Values estimated by a neural network for real and hypothetical materials (not first-principles results).

At the ML-r²SCAN+rVV10 level, single-layer α-In₂Se₃ (octahedral In down)/IrO₂(110) shows an ideal work of separation (unrelaxed) of 0.96 J/m².
According to ML-r²SCAN+rVV10, single-layer PtTe₂/Mg(10-10) has an ideal work of separation (unrelaxed) of 0.76 J/m².
According to ML-r²SCAN+rVV10, single-layer WS₂/Ir(111) has an ideal work of separation (unrelaxed) of 1.19 J/m².
At the ML-r²SCAN+rVV10 level, monolayer SnS2 on Mg(0001) shows an ideal work of separation (unrelaxed) of 7.94 J/m².